Approximate values: calculated results with some random noise added.

The approximate r²SCAN prediction for the energy of an interstitial in bulk GaP relative to the main interface site of interstitial hydrogen at the interface of GaP grown on (001)-oriented silicon (impurity sheet density 1.69×10¹⁴ cm⁻²) is 0.43 eV.
Modelling F_i diffusion in orthorhombic Si2N2O (Cmc2_1, orthorhombic, -1 charge state) with approximate r²SCAN, one finds that the migration energy along [0 0 1] is about 0.7 eV.
[approximate r²SCAN with HSE06 band edges] The p-type barrier height for the interface between Pt and AlN(000-1) (remark: this method failed its lab check) is about 2.2 eV.
Estimated (1+/0) defect level above the top of the valence band for an Al–Ti defect pair (Al_Ga–Ti_Ga) in monoclinic Ga2O3 (approximate PBE0): 3.8 eV.
